Output of a DFT surrogate for known or invented materials:

Compound, Symmetry, Theory, Result
Co5HNi3Pd3, Pm-3m, ML-r2SCAN, permittivity at 633 nm (ε1) -11.1
Zn8Te7S, Imm2, ML-r2SCAN, birefringence 0.015